Surrogate-model predictions

beta-Ga2O3 (C2/m), molybdenum-silver pair (Mo_Ga–Ag_Ga) by surrogate HSE06 (remark: shallow levels aren't counted) => triple donor level (+3/+2) above E_v 0.57 eV
wurtzite AlN, zinc-carbon pair (Zn_Al–C_Al) by estimated HSE06 (remark: shallow levels aren't counted) => donor level (+1/0) above E_v 0.97 eV